formula, symmetry, method, predicted energy band gap [eV]
In₂Ge₄O₉, Pbcm, ML-HSE, 2.71
NaInTiO₄, Pbcm, ML-HSE, 4.15
Na₃LiLa₅VSe₁₂, Amm2, ML-HSE, 1.05
AgScSnS₄, Imma, ML-HSE, 0.93
NaLiZrSe₃, P2₁/m, ML-HSE, 1.71
KNa₂NpPb₂O₆, C2/m, ML-HSE, 2.66
La₃Bi₂Te, C2/m, ML-HSE, 0.00
CsAlTe2, P-4m2, ML-HSE, 1.94